Estimated by a model fitted to DFT

| Crystal | Space group | Case | Functional | Remark | +3/+2 level relative to the VBM [eV] |
|---|---|---|---|---|---|
| 4H-SiC | P63mc | Cl on C's site next to N on C's site | ML-estimated HSE06 | shallow levels aren't counted | 1.57 |